| compound | functional | remark | static dielectric constant ε0 |
|---|---|---|---|
| amorphous Sn77In13Al10 oxide | ML-r²SCAN | a learned potential made the glass | 14 |